Estimates, from a fitted model

# ML-estimated elastic constant c44 [GPa]; ML-estimated Debye temperature θ_D [kelvin]
Y₃Sb₅O₁₂ is 31 330
Cd₂Si (space group Fm3̄m) is 33 271
Mn2.3085Mg0.1215Fe0.47Ca0.12La1.98Si3O12 is 57 494